The following values are all machine-learning estimates of the named functional's results, rather than calculations or measurements. Some random noise has been added.

The complex binding energy for neutral pair from neutral constituents (positive if bound) that ML-DFT-HSE06 assigns to Au on Ge's site next to Ti on Ge's site in diamond-cubic Ge (Fd-3m) is 0.7 eV.
This section concerns a defect pair of a Co atom occupying a Si lattice site and the vanadium interstitial in zincblende Si<sub>0.5</sub>Ge<sub>0.5</sub> (F-43m, ordered alloy phase), whose pair binding energy (positive if bound) for neutral pair from neutral constituents in ML-DFT-HSE06 is about 2.2 eV.
This section concerns the As_Si substitutional defect at the junction of Hf<sub>5</sub>Si<sub>3</sub> and Si (111) (remark: an idealized interface), whose segregation energy per dopant atom in ML-DFT-r2SCAN is -1.1 eV.
Modelling the Ga_Be–Br_O pair in wurtzite beryllia (P6_3mc) with ML-DFT-HSE06, one finds that the binding energy (energy cost of separating the pair) for neutral pair from neutral constituents is 0.3 eV.
In ML-DFT-HSE06, the association energy (energy released on pairing, with all species neutral) associated with the Re_Mo substitutional defect immediately neighbouring substitutional P on the S site in single-layer MoS<sub>2</sub> is about 1.0 eV.
Going by ML-r²SCAN+rVV10, the relaxed separation work for the interface between In (101) and Al-terminated Ta<sub>2</sub>AlC (0001) containing H impurities at 8.2e14 cm⁻² (remark: this method has passed no lab check, and failed one on pairs that react) should be 1.19 J/m².
